These calculated values have been blurred a little, so none is exact

| Crystal | Symmetry | Case | Theory | Binding energy (positive if they attract) (In_Hf(0) + N_O(+4) → In_Hf–N_O(+4)) [eV] |
|---|---|---|---|---|
| monoclinic hafnia | P21/c, #14 | indium atom occupying a hafnium lattice site neighboring a nitrogen atom occupying an oxygen lattice site (InHf–NO) | approximate HSE06 | 1.93 |